Read every value below as a machine-learned estimate of what the stated method would give, not as a calculation or measurement. Some random noise has been added.

Method: estimated r2SCAN; property: segregation energy (energy change on moving the dopant from inside the semiconductor to its most stable interface site); structure: one Sn atom in place of a host Ge atom sitting between the Gd5Si3 film and the Ge(111) surface (remark: an idealized interface); value: about -0.2 eV.
Evaluating the segregation energy (energy change on moving the dopant from inside the semiconductor to its most stable interface site) for IrSi on SiGe(110) with one Pt atom in an interstitial position at the interface (remark: an idealized interface) with estimated r2SCAN gives about -1.5 eV.
For Bi on a host lattice site at the amorphous Al0.6Ti0.4O1.7/Si(001) interface (remark: an idealized interface; a learned potential made the glass), estimated r2SCAN gives the segregation energy (minimum dopant energy over interface sites minus its energy within the semiconductor) as -0.61 eV.
What does estimated r2SCAN give for the best-site segregation energy of the B_i defect placed at the Yb3Si5 (AlB2 type with ordered vacancies)-on-Ge(001) interface (remark: an idealized interface)? -1.3 eV.
Estimated r2SCAN puts the dopant segregation energy (best interface site relative to the semiconductor interior, negative if the interface is preferred) for a single Zn atom replacing Si at the interface between amorphous Ba0.8La0.2O1.1 and Si(001) (remark: an idealized interface; a learned potential made the glass) at -0.75 eV.
We consider interstitial Sc at the buried interface of Pd (fcc)-covered Si(001) (remark: an idealized interface), for which the estimated r2SCAN dopant segregation energy (positive if the dopant prefers the semiconductor interior to every interface site) is about -2.18 eV.
According to estimated r2SCAN, the interfacial segregation energy (energy at the preferred interface site, taking the semiconductor interior as zero) for B substituting for Si at the plane of contact between NiSi2 and Si(110) (remark: an idealized interface) equals -1.1 eV.
System: a single Ge atom replacing Si at the interface of Si(111) with an overlayer of Gd5Si3 (relaxed from COD 1533596) (remark: an idealized interface); functional: estimated r2SCAN; solute segregation energy (energy with the dopant at its preferred interface site less that with it in the semiconductor): 0.1 eV.
For a system consisting of In on the Ge sublattice at the interface of Cu on Ge(001) (remark: an idealized interface), the estimated r2SCAN interfacial segregation energy is -0.7 eV.
Our estimated r2SCAN estimate of the segregation energy for the Nb interstitial in the interfacial region of Ti5Si3 (Mn5Si3 type)/Ge(001) (remark: an idealized interface) is -2.9 eV.
The predicted best-site segregation energy (interface minus semiconductor interior) for H at an interstitial site at the interface that Si(001) forms with Cu (fcc) (remark: an idealized interface), using estimated r2SCAN, is -1.1 eV.
